Estimates, from a fitted model

# ML-estimated band gap [eV]; ML-estimated elastic modulus [GPa]; ML-estimated energy of formation [eV/atom]; ML-estimated hardness [GPa]
Al0.64Tl0.13Ga0.2162B0.0138N: 3.56 266 -1.13 14
Sr6Ga4B14O33: 4.94 100 -2.83 7.3
GaAs0.8Sb0.2: 0.96 103 -0.36 6.0
Se4 Tl2 Zn1: 1.10 39.3 -0.40 1.3
Mn2 Nd3 O24 Ta7: 3.01 201 -3.18 7.7
In2 K2 Na2 Te5: 1.92 20.1 -0.85 1.0
Cd3AsSe4Br: 2.18 36.2 -0.55 1.3
Cd1 P4 Si2 Zn1: 2.21 122 -0.35 10
Sn0.36Ca0.64Se: 1.76 70 -1.55 2.1
Rb9Bi13O24: 2.75 39.3 -1.42 2.1
Ag1 Mn1 O8 S2: 2.25 61 -1.49 3.7
LiNdS2 (space group Fm-3m): 2.96 76 -2.05 2.6
Co2.9In0.1O4: 1.46 202 -1.36 13
Bi2S2.61Te0.39: 0.56 50.1 -0.29 1.1
Zr0.52Ti0.48S3 (space group P2_1/m, monoclinic): 1.40 66 -1.45 3.2
HgIn2S2.65Te1.35 (space group I-42m, tetragonal): 1.66 39.3 -0.51 1.5
Ga5.64In0.36Se7: 2.12 53 -0.78 2.7
SrB0.99Tb0.01AsO5: 5.47 126 -2.53 6.0
Ge0.86Ba0.14S: 1.87 47.0 -0.62 1.7
InSe0.97Te0.03: 1.27 37.6 -0.59 1.4
Cu1 La1 S3 Sr1: 2.44 76 -1.95 2.6
YLuO3: 5.89 201 -3.92 9
ZnNi0.9PtCu0.1O4 (space group Imma, orthorhombic): 2.07 150 -1.18 9
Be0.15Cd0.85SnP2 (space group I-42d, tetragonal): 1.28 83 -0.19 5.0
Mg4 Na1 P3: 1.98 72 -0.78 3.8
Cd0.91Be0.09Te: 1.71 40.3 -0.49 0.9
CaO0.5S0.5: 4.69 119 -2.84 3.8
Sr3Si2B6O16: 7.49 152 -3.08 9
Lu4SnTe7: 0.77 60 -1.22 2.0
Ce1 O8 Sb1 V2: 1.85 130 -2.64 8
Ag1 Cs1 Pr2 Se4: 1.71 55 -1.69 1.9
I1 O7 P5: 4.16 27.7 -1.51 2.5